crystal & symmetry & case & theory & remark & result \\
\hline
MgO (magnesium oxide) & - & point defect Mg(i), in the growth limit that most favours this defect & ML-r2SCAN with HSE06 band edges & further charges may be stable & defect formation energy E^f for a mid-gap Fermi level 5.38 eV \\
triclinic C22H10N8PtS8 & P-1, triclinic & - & ML-r²SCAN & - & effective mass of electrons 5.1 m₀ \\
triclinic Bi2Mg3O6 & P-1, triclinic & - & ML-r²SCAN & - & ion-clamped dielectric constant 4.15 \\
hexagonal Nb3YSe6 & P6322, hexagonal & (11-20) facet & ML-r²SCAN & - & surface energy per unit area 1.02 J/m² \\
La2VO5 & C2/c & V and La on each other's sites, charge: 0 & ML-r2SCAN+U & - & formation energy of a close antisite pair 3.44 eV \\
interface of In0.5Al0.375Ga0.125P with AlGaAs (Al content 81.25%), pseudomorphic on GaAs(001) & - & - & ML-HSE06 + SOC & this method failed a lab check & conduction band offset (Al0.8125Ga0.1875As relative to In0.5Al0.375Ga0.125P) 0.02 eV \\
tetragonal ZrZnN & I4/mmm, tetragonal & (114) facet & ML-r2SCAN+rVV10 & - & work function Φ 3.35 eV \\
interface of β-Al0.5In0.25Ga1.25O3 with β-AlGaO3, pseudomorphic on β-Al0.5Ga1.5O3(−201) & - & - & an ML model of a dielectric-dependent hybrid + SOC & this method failed a lab check & valence band offset (β-Al0.5In0.25Ga1.25O3 relative to β-AlGaO3) 0.39 eV \\
Zr dissolved in Mo at 900 K & - & - & ML-r²SCAN & - & free energy change per solute atom on segregation from the bulk to grain boundaries -0.58 eV \\
SiC & P63mc & N on C's site & ML-r2SCAN with HSE06 band edges & further charges may be stable & (+/0) level relative to the valence band maximum 2.93 eV \\
orthorhombic ScDy2N3 & Amm2, orthorhombic & - & ML-r²SCAN & - & G 114 GPa \\
Ca3Au contact on 3C-SiC(110) & - & - & ML-r2SCAN with HSE06 band edges & this method failed a lab check & electron Schottky barrier 0.75 eV \\